Estimated by a model fitted to DFT

| compound | space group | system | theory | result |
|---|---|---|---|---|
| 3C-SiC | - | Mn_Si + V_Si complex with charge -1 | surrogate HSE06 | diffusion barrier 4.64 eV |
| InP | - | He on interstitial sites in charge state 0, zinc-blende | estimated HSE06 | kinetic barrier to long-range diffusion 0.79 eV |
| Al2O3 | - | As_O-V_O pair, q = +1, corundum | ML-predicted r2SCAN | migration barrier 2.78 eV |
| bixbyite Y2O3 | - | interstitially diffusing Mn [+1] | ML-estimated r2SCAN | migration energy 0.84 eV |
| tetragonal ZrO2 | - | Co interstitial carrying total charge 0 | ML-r2SCAN | migration energy 1.46 eV |
| LiTaO3 | - | mobile interstitial Ge [+4], rhombohedral | ML-estimated HSE06 | long-range migration barrier 2.49 eV |
| YF3 | Pnma | Ta migration by the interstitial mechanism, orthorhombic, charge +3 | estimated r2SCAN | diffusion barrier 1.92 eV |
| Sc2O3 | Ia-3 | Ni on interstitial sites, q = +1, bixbyite | estimated r2SCAN | migration barrier 1.14 eV |
| BN | P63/mmc | +1 state of the I interstitial, hexagonal | ML-predicted r2SCAN | diffusion barrier 0.22 eV |
| tetragonal SrTiO3 | - | interstitially diffusing Cu, q = +3 | surrogate r2SCAN | migration enthalpy 1.73 eV |
| ZnS | - | Nb_Zn–V_Zn pair in charge state -2, zinc-blende | estimated HSE06 | rate-limiting migration barrier 1.74 eV |
| Y3Al5O12 | Ia-3d | Sr interstitial [+2], garnet | estimated r2SCAN | migration energy 1.07 eV |
| HfZrO4 | - | Cr_i(+3), ordered ferroelectric | ML-r2SCAN | rate-limiting migration barrier 2.7 eV |
| fcc Pt | - | Pt-site Sr with an adjacent Pt vacancy | surrogate r2SCAN | energy barrier for diffusion (excluding formation) 1.92 eV |
| ZnSe | F-43m | interstitial Ta atom in charge state +1, zinc-blende | surrogate r2SCAN | energy barrier for diffusion (excluding formation) 1.15 eV |
| Si | Fd-3m | Sb hopping via vacancies, diamond-cubic, on Si's site, paired with a vacancy of Si, charge 0 | estimated r2SCAN | migration barrier 1.3 eV |